Machine-learning estimates, not calculations

formula, case, functional, migration barrier [eV]
rock salt MgO, "Sbᵢ diffusion, q = +1", ML-DFT-r2SCAN, 0.81